# Machine-learning estimates

Formula	Symmetry	Functional	Electron effective mass [electron masses]
Co3Sn(PO4)4	Pm	ML-r2SCAN+U+rVV10	17.9
BiHfO₆Ta	P3̄1c	ML-r²SCAN	0.75
C₈H₁₃Cl₂NO	P2₁	ML-r2SCAN+rVV10	6.3
ClCs₃I₂	P3̄m1	ML-r2SCAN+rVV10	0.40
CuO₆RuSb₂	P2₁	ML-r2SCAN+U	4.8
S₄SrW	I4₁/a	ML-r2SCAN+rVV10	1.32
As₅Dy₄Mn₆N₁₅Si₂	P2₁/m	ML-r2SCAN+U	1.29
Mn5Cr4O12	R3m	ML-r2SCAN+U	2.8
GeLi₂PbS₄	I4̄2m	ML-r2SCAN+rVV10	0.51
GeO₆ScV	P4₂nm	ML-r2SCAN+U	2.05
Ba₃F₁₁Mn₂	P1̄	ML-r2SCAN+U	21.6
Ag₂Br₉Na₄Tl₃	C2/m	ML-r2SCAN+rVV10	0.57
NaPrTe₂	R3̄m	ML-r2SCAN+rVV10	0.45
BiCuO₈S₂	C2/m	ML-r2SCAN+rVV10	0.95
La2Mo6S9	P-1	ML-r²SCAN	2.35
Cu₂K₂O₁₁Si₄	P6₃/mmc	ML-r²SCAN	10.1